Learned estimates of DFT results (not calculations):

Sr4Cu3Sb4Au (P63/mmc), paired Cu-on-Sb and Sb-on-Cu antisites, charge: 0 / ML-r²SCAN+rVV10 / swap energy ΔE_swap for two nearby atoms: 2.43 eV
kiddcreekite Cu6SnWS8, paired Cu-on-Sn and Sn-on-Cu antisites, charge: 0 / ML-DFT (r2SCAN) / swap energy ΔE_swap for two nearby atoms: 2.31 eV
Sr3ScInSb4 (P2/m), paired Sr-on-Sb and Sb-on-Sr antisites, charge: 0 / ML-DFT (r2SCAN) / swap energy ΔE_swap for two nearby atoms: 3.38 eV
Ba2UTiTe7 (Pnma), paired Ba-on-U and U-on-Ba antisites, charge: 0 / ML-r²SCAN+rVV10 / swap energy ΔE_swap for two nearby atoms: 1.85 eV
ScO3 (Pm-3m), paired O-on-Sc and Sc-on-O antisites, charge: 0 / ML-DFT (r2SCAN) / swap energy ΔE_swap for two nearby atoms: 6.25 eV
Ni3TiO5 (P-3), paired Ti-on-Ni and Ni-on-Ti antisites, charge: 0 / ML-DFT (r2SCAN) / swap energy ΔE_swap for two nearby atoms: 0.96 eV
Na3VO4 (sodium orthovanadate) (C2/c), paired Na-on-V and V-on-Na antisites, charge: 0 / ML-DFT (r2SCAN) / swap energy ΔE_swap for two nearby atoms: 4.15 eV
VCo6Si (P4/mmm), Si and Co on each other's sites, charge: 0 / ML-DFT (r2SCAN) / swap energy ΔE_swap for two nearby atoms: 0.35 eV
Li3Ag3P2S8 (P1), paired Ag-on-Li and Li-on-Ag antisites, charge: 0 / ML-r²SCAN+rVV10 / swap energy ΔE_swap for two nearby atoms: 0.13 eV
ScFeSb (F-43m), paired Sb-on-Sc and Sc-on-Sb antisites, charge: 0 / ML-DFT (r2SCAN) / swap energy ΔE_swap for two nearby atoms: 3.74 eV
CdIn2 (Fddd), paired In-on-Cd and Cd-on-In antisites, charge: 0 / ML-DFT (r2SCAN) / swap energy ΔE_swap for two nearby atoms: 0.14 eV
AlCoPd2C (Cm), paired Co-on-Al and Al-on-Co antisites, charge: 0 / ML-DFT (r2SCAN) / swap energy ΔE_swap for two nearby atoms: 1.43 eV
Sr2CdZnO2S2 (P3m1), Cd and Zn on each other's sites, charge: 0 / ML-DFT (r2SCAN) / swap energy ΔE_swap for two nearby atoms: -0.04 eV
Ga8As7P (F-43m), paired Ga-on-As and As-on-Ga antisites, charge: 0 / ML-r²SCAN+rVV10 / swap energy ΔE_swap for two nearby atoms: 1.92 eV
LaNiRuGe2 (I-4m2), paired Ge-on-La and La-on-Ge antisites, charge: 0 / ML-DFT (r2SCAN) / swap energy ΔE_swap for two nearby atoms: 4.69 eV
Y2WO6 (P212121), W and Y on each other's sites, charge: 0 / ML-DFT (r2SCAN) / swap energy ΔE_swap for two nearby atoms: 2.73 eV
BiRuO3 (P21/m), paired Bi-on-Ru and Ru-on-Bi antisites, charge: 0 / ML-r²SCAN+U / swap energy ΔE_swap for two nearby atoms: 2.41 eV
VPd6Te (P4/mmm), Te and Pd on each other's sites, charge: 0 / ML-DFT (r2SCAN) / swap energy ΔE_swap for two nearby atoms: 1.52 eV
Pt8Rh4Si (Fd-3m), paired Pt-on-Rh and Rh-on-Pt antisites, charge: 0 / ML-DFT (r2SCAN) / swap energy ΔE_swap for two nearby atoms: -0.03 eV
MgZnS2 (Pmn21), paired Mg-on-Zn and Zn-on-Mg antisites, charge: 0 / ML-r²SCAN+rVV10 / swap energy ΔE_swap for two nearby atoms: -0.05 eV
Co3P (tricobalt phosphide) (I-4), paired Co-on-P and P-on-Co antisites, charge: 0 / ML-DFT (r2SCAN) / swap energy ΔE_swap for two nearby atoms: 2.03 eV
Be2ZnWO6 (Fm-3m), paired Zn-on-W and W-on-Zn antisites, charge: 0 / ML-r²SCAN+U / swap energy ΔE_swap for two nearby atoms: 2.76 eV
LuNbO4 (lutetium niobate) (C2/c), paired Nb-on-Lu and Lu-on-Nb antisites, charge: 0 / ML-DFT (r2SCAN) / swap energy ΔE_swap for two nearby atoms: 2.41 eV
Ti4Nb4Pt (Fmmm), paired Nb-on-Pt and Pt-on-Nb antisites, charge: 0 / ML-DFT (r2SCAN) / swap energy ΔE_swap for two nearby atoms: 0.17 eV
ZnIn2SiAs4 (I-42m), paired In-on-Si and Si-on-In antisites, charge: 0 / ML-r²SCAN+rVV10 / swap energy ΔE_swap for two nearby atoms: 0.30 eV
BaMn2BiAs (I4mm), paired Mn-on-Bi and Bi-on-Mn antisites, charge: 0 / ML-DFT (r2SCAN) / swap energy ΔE_swap for two nearby atoms: 3.47 eV
CrNbF6 (I4/mmm), paired Cr-on-Nb and Nb-on-Cr antisites, charge: 0 / ML-r²SCAN+U / swap energy ΔE_swap for two nearby atoms: 1.25 eV
YNiGe3 (Cmmm), paired Ge-on-Ni and Ni-on-Ge antisites, charge: 0 / ML-DFT (r2SCAN) / swap energy ΔE_swap for two nearby atoms: 1.76 eV
Cu3Al10 (Pna21), paired Al-on-Cu and Cu-on-Al antisites, charge: 0 / ML-DFT (r2SCAN) / swap energy ΔE_swap for two nearby atoms: 0.50 eV
Ra8Mn4Ga3AsO20 (Ima2), paired Ga-on-Mn and Mn-on-Ga antisites, charge: 0 / ML-r²SCAN+U / swap energy ΔE_swap for two nearby atoms: 0.35 eV
Ag3PdH (Pm-3m), paired Ag-on-Pd and Pd-on-Ag antisites, charge: 0 / ML-DFT (r2SCAN) / swap energy ΔE_swap for two nearby atoms: 0.22 eV
Mn5AlReSnGe3 (P4mm), Mn and Sn on each other's sites, charge: 0 / ML-DFT (r2SCAN) / swap energy ΔE_swap for two nearby atoms: 1.04 eV